These calculated values have been blurred a little, so none is exact

When the Ag_Zn-Na_Zn complex in zinc-blende ZnS (space group F-43m) is calculated with approximate HSE06, the complex binding energy with E_F at the conduction band's bottom is -0.28 eV.

We ran approximate HSE06 on the oxygen vacancy beside substitutional nitrogen on the oxygen sublattice in cubic Y2O3 (space group Ia-3) and found that its thermodynamic charge transition level (-1/-2) from the valence band is 5.37 eV.

When N on C's site next to interstitial C in C (space group Fd-3m) is calculated with approximate HSE06, the binding energy (positive if they attract) (N_C(0) + C_i(-1) → N_C–C_i(-1)) is 5.93 eV.

When the nearest-neighbour configuration of the F interstitial and substitutional Ba on the Hf site in m-HfO2 is calculated with approximate HSE06 (remark: Ba_Hf–F_i can rearrange into a lower defect), the location of ε(0/-1) above the valence band edge is 1.4 eV.